Estimated by a model fitted to DFT

Q: What does ML-estimated HSE06 give for Se on N's site next to interstitial Mn in wurtzite GaN [P63mc]?
A: The binding energy (positive if they attract) (Se_N(+1) + Mn_i(0) → Se_N–Mn_i(+1)) is -0.03 eV.

Q: What does ML-estimated HSE06 give for Hf on W's site next to I on Se's site in 2H-WSe2 [P63/mmc]?
A: The binding energy (positive if they attract) (Fermi level at the valence band's top) is 0.48 eV.

Q: What does surrogate HSE06 give for a platinum–scandium defect pair (Pt$_{\mathrm{Si}}$–Sc$_{\mathrm{Si}}$) in diamond cubic Si [#227]?
A: The binding energy (positive if they attract) (Pt_Si(+1) + Sc_Si(0) → Pt_Si–Sc_Si(+1)) is 1.47 eV.

Task: estimate the ML-predicted HSE06 result for carbon at an interstitial site next to vanadium at an interstitial site in molybdenite (MoS$_2$) [#194].
Answer: binding energy (positive if they attract) (Fermi level at mid-gap) 1.55 eV

Q: What does ML-HSE06 give for an indium–copper defect pair (In$_{\mathrm{Ga}}$–Cu$_{\mathrm{i}}$) in beta-Ga$_2$O$_3$?
A: The binding energy (positive if they attract) (In_Ga(0) + Cu_i(+1) → In_Ga–Cu_i(+1)) is 0.04 eV.

Task: estimate the estimated HSE06 result for Al on Zn's site next to Lu on Zn's site in ZnTe [F-43m].
Answer: binding energy (positive if they attract) (between neutral defects) 0.57 eV

Q: What does ML-estimated HSE06 give for a niobium–silicon defect pair (Nb$_{\mathrm{Si}}$–Si$_{\mathrm{Hf}}$) in HfO$_4$Si [#141]?
A: The binding energy (positive if they attract) (Nb_Si(0) + Si_Hf(-1) → Nb_Si–Si_Hf(-1)) is 1.6 eV.

Q: What does ML-estimated HSE06 give for an aluminum–aluminum defect pair (Al$_{\mathrm{C}}$–Al$_{\mathrm{Si}}$) in 4H-CSi?
A: The binding energy (positive if they attract) (between neutral defects) is 1.64 eV.

Q: What does ML-HSE06 give for a magnesium–rhenium defect pair (Mg$_{\mathrm{Si}}$–Re$_{\mathrm{Zr}}$) in zircon (O$_4$SiZr)?
A: The binding energy (positive if they attract) (Mg_Si(-2) + Re_Zr(+3) → Mg_Si–Re_Zr(+1)) is 2.54 eV.

Q: What does ML-HSE06 give for a beryllium–nickel defect pair (Be$_{\mathrm{Y}}$–Ni$_{\mathrm{i}}$) in C-type O$_3$Y$_2$?
A: The binding energy (positive if they attract) (Be_Y(-1) + Ni_i(-1) → Be_Y–Ni_i(-2)) is 1.09 eV.

Q: What does ML-predicted HSE06 give for C on O's site next to interstitial Fe in wurtzite ZnO [P63mc]?
A: The binding energy (positive if they attract) (C_O(0) + Fe_i(+2) → C_O–Fe_i(+2)) is 1.73 eV.

Q: What does ML-predicted HSE06 give for an oxygen interstitial next to vanadium at an interstitial site in argutite (GeO$_2$)?
A: The binding energy (positive if they attract) (O_i(-2) + vanadium_i(+2) → O_i–vanadium_i(0)) is 2.67 eV.

Task: estimate the surrogate HSE06 result for a tantalum–carbon defect pair (Ta$_{\mathrm{Hf}}$–C$_{\mathrm{i}}$) in m-HfO$_2$.
Answer: binding energy (positive if they attract) (Ta_Hf(-1) + C_i(-2) → Ta_Hf–C_i(-3)) 0.58 eV

Task: estimate the surrogate HSE06 result for a tin–iron defect pair (Sn$_{\mathrm{C}}$–Fe$_{\mathrm{i}}$) in cubic diamond (C).
Answer: binding energy (positive if they attract) (Sn_C(0) + Fe_i(0) → Sn_C–Fe_i(0)) 0.44 eV

Task: estimate the estimated HSE06 result for Sn on Si's site next to Sn on Si's site in α-quartz SiO2 [P3221].
Answer: binding energy (positive if they attract) (Sn_Si(0) + Sn_Si(0) → Sn_Si–Sn_Si(0)) -0.15 eV

Task: estimate the ML-predicted HSE06 result for a fluorine–nitrogen defect pair (F$_{\mathrm{O}}$–N$_{\mathrm{i}}$) in θ-Al$_2$O$_3$.
Answer: binding energy (positive if they attract) (F_O(+1) + N_i(+2) → F_O–N_i(+3)) -1.2 eV

Task: estimate the surrogate HSE06 result for As on Ge's site next to B on Ge's site in zinc-blende SiGe [F-43m] (an ordered alloy).
Answer: binding energy (positive if they attract) (between neutral defects) 1.34 eV

Task: estimate the ML-HSE06 result for a germanium–yttrium defect pair (Ge$_{\mathrm{In}}$–Y$_{\mathrm{In}}$) in bixbyite In$_2$O$_3$.
Answer: binding energy (positive if they attract) (Ge_In(+1) + Y_In(0) → Ge_In–Y_In(+1)) 0.08 eV

Task: estimate the ML-predicted HSE06 result for Sc on Zn's site next to interstitial N in InGaZnO4 [P2/m] (an ordered alloy).
Answer: binding energy (positive if they attract) (between neutral defects) 1.6 eV

Q: What does ML-HSE06 give for an iodine–tungsten defect pair (I$_{\mathrm{As}}$–W$_{\mathrm{Ga}}$) in zinc-blende AsGa?
A: The binding energy (positive if they attract) (Fermi level at the conduction band's bottom) is 1.11 eV.

Task: estimate the ML-HSE06 result for a boron–yttrium defect pair (B$_{\mathrm{Zr}}$–Y$_{\mathrm{Hf}}$) in ordered Hf$_{0.5}$Zr$_{0.5}$O$_2$ [#7] (compositionally ordered alloy).
Answer: binding energy (positive if they attract) (B_Zr(+1) + Y_Hf(-1) → B_Zr–Y_Hf(0)) 1.27 eV

Q: What does estimated HSE06 give for a chlorine–lutetium defect pair (Cl$_{\mathrm{O}}$–Lu$_{\mathrm{Zr}}$) in m-O$_2$Zr?
A: The binding energy (positive if they attract) (Cl_O(+3) + Lu_Zr(-1) → Cl_O–Lu_Zr(+2)) is 0.94 eV.

Task: estimate the ML-predicted HSE06 result for a calcium–zirconium defect pair (Ca$_{\mathrm{Mg}}$–Zr$_{\mathrm{Mg}}$) in rock-salt MgO.
Answer: binding energy (positive if they attract) (Fermi level at the valence band's top) -0.04 eV

Q: What does estimated HSE06 give for a boron–antimony defect pair (B$_{\mathrm{Ge}}$–Sb$_{\mathrm{Ge}}$) in alpha-Ge?
A: The binding energy (positive if they attract) (B_Ge(-1) + Sb_Ge(+1) → B_Ge–Sb_Ge(0)) is 0.34 eV.

Task: estimate the ML-HSE06 result for a lithium–lithium defect pair (Li$_{\mathrm{i}}$–Li$_{\mathrm{i}}$) in rhombohedral perovskite AlLaO$_3$.
Answer: binding energy (positive if they attract) (Li_i(+1) + Li_i(+1) → Li_i–Li_i(+2)) 0.02 eV

Q: What does estimated HSE06 give for a lithium–tantalum defect pair (Li$_{\mathrm{Al}}$–Ta$_{\mathrm{Al}}$) in w-AlN?
A: The binding energy (positive if they attract) (Li_Al(-2) + Ta_Al(0) → Li_Al–Ta_Al(-2)) is 0.33 eV.

Q: What does surrogate HSE06 give for a gallium–hydrogen defect pair (Ga$_{\mathrm{Ti}}$–H$_{\mathrm{i}}$) in tetragonal O$_3$SrTi?
A: The binding energy (positive if they attract) (between neutral defects) is 3.14 eV.

Q: What does ML-estimated HSE06 give for a beryllium–lanthanum defect pair (Be$_{\mathrm{Al}}$–La$_{\mathrm{Al}}$) in cubic AlAs?
A: The binding energy (positive if they attract) (Be_Al(-1) + La_Al(0) → Be_Al–La_Al(-1)) is 0.22 eV.

Q: What does ML-HSE06 give for a sodium–titanium defect pair (Na$_{\mathrm{Si}}$–Ti$_{\mathrm{Si}}$) in beta-N$_4$Si$_3$?
A: The binding energy (positive if they attract) (between neutral defects) is 0.52 eV.

Q: What does ML-HSE06 give for Zn on Sn's site next to interstitial Na in α-SnO [P4/nmm]?
A: The binding energy (positive if they attract) (Zn_Sn(-1) + Na_i(+1) → Zn_Sn–Na_i(0)) is 0.46 eV.

Q: What does surrogate HSE06 give for a boron–indium defect pair (B$_{\mathrm{Be}}$–In$_{\mathrm{Be}}$) in wurtzite BeO?
A: The binding energy (positive if they attract) (B_Be(-4) + In_Be(-1) → B_Be–In_Be(-5)) is 0.39 eV.

Task: estimate the ML-predicted HSE06 result for Li on Ga's site next to P on In's site in CuAu-I ordered InGaAs2 [P-4m2] (an ordered alloy).
Answer: binding energy (positive if they attract) (Li_Ga(-2) + P_In(+2) → Li_Ga–P_In(0)) 1.25 eV